crystal	symmetry	system	method	remark	result
β-Ga₁.₂₅Al₀.₇₅O₃/β-Ga₀.₅Al₁.₅O₃ heterostructure grown on β-Ga₂O₃(2̄01)	-	-	an ML model of a dielectric-dependent hybrid + spin-orbit coupling	this method failed a lab check	conduction-band edge of β-Al₁.₅Ga₀.₅O₃ above that of β-Al₀.₇₅Ga₁.₂₅O₃ 0.63 eV
Mg₄Te₄Se	C2/m, #12	-	ML-r2SCAN+rVV10	-	predicted bandgap 1.24 eV
Ga₀.₅Al₀.₅As/GaP heterostructure grown on GaAs(001)	-	-	ML-HSE06 + spin-orbit coupling	this method failed a lab check	valence-band edge of Al₀.₅Ga₀.₅As above that of GaP -0.01 eV
LaCaPd6	P4/mmm	-	ML-DFT (r2SCAN)	-	formation energy per atom -0.65 eV per atom
monoclinic V₂O₅ (001) on top of cubic ScPtSb (110)	-	-	ML-r2SCAN+rVV10 with HSE06 band edges	-	valence-band edge of V₂O₅ above that of ScPtSb -2.69 eV
InS (indium(II) sulfide)	I4/mmm, #139	T = 300 K	ML-DFT (r2SCAN)	-	κ_L (isotopically pure) 3.04 W m-1 K-1
Nd₂HfTi₇Zn₅Pb	Pmn2₁, #31	-	ML-DFT (r2SCAN)	-	formation energy per atom -0.20 eV per atom
single-layer GaSe supported on V (110)	-	-	ML-r2SCAN+rVV10	-	unrelaxed work of adhesion 3.68 J/m2
C₇H₈UBr₃Te	P2₁/c, #14	-	ML-r2SCAN+rVV10	-	m_e* 14.2 mₑ
PtCuSi₂	P2₁/m, #11	-	ML-DFT (r2SCAN)	-	predicted bandgap 0.00 eV
a-Zr₂₁.₉Hf₁₂.₄La₂.₂O₄₆.₃N₁₇.₁	-	-	ML-r2SCAN+rVV10	a learned potential made the glass	formation energy E_f -3.12 eV per atom
Ge₀.₂₅Si₀.₇₅/GaP heterostructure grown on GaP(110)	-	-	ML-HSE06 + spin-orbit coupling	this method failed a lab check	valence-band edge of Si₀.₇₅Ge₀.₂₅ above that of GaP 0.52 eV